Surrogate-model predictions

Task: estimate the ML-estimated r2SCAN+rVV10 result for Im-3m Cr(100) on P6/mmm NbB2(10-11).
Answer: ideal work of separation 3.55 J/m²

Q: What does ML-estimated r2SCAN+rVV10 give for a cubic LuMg(111)/hexagonal nickel nitride (0001) junction?
A: The ideal work of separation is 4.06 J/m².